Output of a DFT surrogate:

compound & symmetry & theory & result \\
\hline
calcium molybdenum oxide (Ca$_2$MoO$_5$) & #14 & ML-DFT-r2SCAN & r2SCAN gap without the coupling 2.71 eV \\
francium lithium lanthanum iodide (Fr$_2$LiLaI$_6$) & #225 & ML-r2SCAN+rVV10 & estimated least direct gap with spin-orbit coupling 3.19 eV \\
zinc silicide (Zn$_3$Si$_{11}$) & #81 & ML-DFT-r2SCAN & vibrational free energy (600 K) -81 meV/atom \\
Ca3BN3 & P4/mmm & ML-DFT-r2SCAN & highest longitudinal phonon frequency at gamma 1760 cm-1 \\
sodium lithium lanthanum iodide (NaLi$_2$LaI$_6$) & #146 & ML-r2SCAN+rVV10 shifted to the HSE06 gap & birefringence at 589 nm 0.0089 \\
Te$_6$H$_{14}$N$_2$Se$_{10}$ & #36 & ML-r2SCAN+rVV10 & volume 19.1 Å³ per atom \\
SiNi$_3$Hg$_2$BAs$_2$ & #129 & ML-DFT-r2SCAN & largest spin moment within a sphere 0.30 μB \\
ZrPO$_4$ & #12 & ML-r2SCAN+U and HSE06 & ionic permittivity 6.4 \\
Nd$_2$AsS & #123 & ML-r2SCAN+rVV10 & resistivity times mean free path 19.1 ×10⁻¹⁶ Ω m² \\
RuKIO$_6$ & #149 & ML-DFT-HSE06 & estimated least direct gap with spin-orbit coupling 1.87 eV \\
aluminum chromium molybdenum oxide (Al$_2$CrMoO$_6$) & #4 & ML-r2SCAN+U and HSE06 & total infrared intensity 8503 km/mol \\
intermetallic Ca$_2$Cu$_6$In & #164 & ML-DFT-r2SCAN & mean interband ε2 from 800 to 2500 nm 50.5 \\